Surrogate-model predictions

* Pm-3m TiTc(110) on I-43m Li3NbO4(110): surrogate r2SCAN+rVV10 (remark: this method failed a lab check: work of separation) ideal work of separation (W_sep) 1.12 J/m^2
* face-centered cubic nickel(111) on a hexagonal tantalum diboride (10-12) substrate: surrogate r2SCAN+rVV10 ideal work of separation (W_sep) 4.1 J/m^2
* orthorhombic hafnium monosilicide (210) on a cubic strontium telluride (100) substrate: surrogate r2SCAN+rVV10 (remark: this method failed a lab check: work of separation) ideal work of separation (W_sep) 0.74 J/m^2
* R-3m PdCoO2(01-15) on P63/mmc PdTe(10-10): surrogate r2SCAN+rVV10 ideal work of separation (W_sep) 1.66 J/m^2
* Imma BaAg2(112) on Fm-3m TiC(100): surrogate r2SCAN+rVV10 ideal work of separation (W_sep) 1.41 J/m^2
* tetragonal molybdenum dioxide (100) on a cubic TiIr3(100) substrate: surrogate r2SCAN+rVV10 ideal work of separation (W_sep) 3.41 J/m^2
* cubic LaMg(110) on a cubic strontium selenide (100) substrate: surrogate r2SCAN+rVV10 (remark: this method failed a lab check: work of separation) ideal work of separation (W_sep) 0.65 J/m^2
* P6/mmm CoSn(10-10) on I4/mmm Ba2ZnN2(001): surrogate r2SCAN+rVV10 (remark: this method failed a lab check: work of separation) ideal work of separation (W_sep) 1.61 J/m^2
* hexagonal LaZn5(10-10) on a cubic gallium arsenide (110) substrate: surrogate r2SCAN+rVV10 (remark: this method failed a lab check: work of separation) ideal work of separation (W_sep) 1.96 J/m^2
* hexagonal cadmium sulfide (10-10) on a rhombohedral thorium(IV) nitride (01-15) substrate: surrogate r2SCAN+rVV10 ideal work of separation (W_sep) 0.83 J/m^2
* rhombohedral bismuth(0001) on an orthorhombic RuGa2(001) substrate: surrogate r2SCAN+rVV10 (remark: this method failed a lab check: work of separation) ideal work of separation (W_sep) 1.48 J/m^2
* V(110) on Si-ended La2SiO5(010) (X1 oxyorthosilicate structure): surrogate r2SCAN+rVV10 (remark: this method failed a lab check: a work of adhesion's change between two substrates) separation work 1.62 J/m^2
* FeB-structured titanium monosilicide (001)–titanium nitride (001) interface: surrogate r2SCAN+rVV10 (remark: this method has passed no lab check, and failed one on pairs that react) separation work 2.14 J/m^2
* rutile ruthenium dioxide (110) on a cubic germanium(100) substrate: surrogate r2SCAN+rVV10 (remark: this method failed a lab check: work of separation) ideal work of separation (W_sep) 2.07 J/m^2
* cubic niobium monoxide (100) on a rhombohedral bismuth selenide (0001) substrate: surrogate r2SCAN+rVV10 (remark: this method failed a lab check: work of separation) ideal work of separation (W_sep) 2.43 J/m^2
* β-MoTe2(001) on a rhombohedral thallium bismuth sulfide (0001) substrate: surrogate r2SCAN+rVV10 (remark: this method failed a lab check: work of separation) ideal work of separation (W_sep) 0.25 J/m^2
* hexagonal titanium diboride (10-12) on a loellingite iron diarsenide (101) substrate: surrogate r2SCAN+rVV10 (remark: this method failed a lab check: work of separation) ideal work of separation (W_sep) 3.1 J/m^2
* tetragonal iron platinum (101) on a hexagonal sodium antimonide (10-10) substrate: surrogate r2SCAN+rVV10 (remark: this method failed a lab check: work of separation) ideal work of separation (W_sep) 1.12 J/m^2
* α-MoGe2(101) on a face-centered cubic silver(100) substrate: surrogate r2SCAN+rVV10 ideal work of separation (W_sep) 2.16 J/m^2
* Pm-3m Ti3AlC(100) on Fm-3m NbN(100): surrogate r2SCAN+rVV10 ideal work of separation (W_sep) 2.88 J/m^2
* tetragonal CoPt(100) on a Td-WTe2(001) substrate: surrogate r2SCAN+rVV10 ideal work of separation (W_sep) 1.37 J/m^2
* orthorhombic perovskite-structured strontium hafnate (001)–antimony(0001) interface: surrogate r2SCAN+rVV10 (remark: this method failed a lab check: a work of adhesion's change between two substrates) separation work 0.45 J/m^2
* MAX-phase Ti2AlN(0001) on a hexagonal Pt2B(0001) substrate: surrogate r2SCAN+rVV10 ideal work of separation (W_sep) 6.25 J/m^2
* trigonal discandium carbide (0001) on an orthorhombic platinum silicide (011) substrate: surrogate r2SCAN+rVV10 ideal work of separation (W_sep) 3.6 J/m^2
* tetragonal Mo3B2(100) on a cubic YNiBi(110) substrate: surrogate r2SCAN+rVV10 (remark: this method failed a lab check: work of separation) ideal work of separation (W_sep) 2.97 J/m^2
* monoclinic hexaindium heptasulfide (001) on a hexagonal actinium chloride (10-10) substrate: surrogate r2SCAN+rVV10 ideal work of separation (W_sep) 0.31 J/m^2
* hexagonal YGa2(10-11) on a cubic HfRu(100) substrate: surrogate r2SCAN+rVV10 ideal work of separation (W_sep) 3.62 J/m^2
* orthorhombic strontium hydride (100) on an orthorhombic antimony trisulfide (100) substrate: surrogate r2SCAN+rVV10 ideal work of separation (W_sep) 0.45 J/m^2
* Pm-3m FeCo(110) on C2/m Ni3Sn4(001): surrogate r2SCAN+rVV10 ideal work of separation (W_sep) 3.07 J/m^2
* rutile iridium oxide (101) on a perovskite Ti3AlN(110) substrate: surrogate r2SCAN+rVV10 ideal work of separation (W_sep) 6 J/m^2
* rhombohedral diyttrium carbide (0001) on a hexagonal Ta2GaC(0001) substrate: surrogate r2SCAN+rVV10 ideal work of separation (W_sep) 3.22 J/m^2
* cubic iron rhodium (110) on a bcc cesium(111) substrate: surrogate r2SCAN+rVV10 ideal work of separation (W_sep) 0.82 J/m^2